Estimated by a model fitted to DFT

ML-estimated HSE06 gives a nearest-neighbor pair of Cd in place of one B atom and B on the N site in hexagonal BN (remark: shallow levels aren't counted) a ε(0/-1) − E_V of 3.2 eV.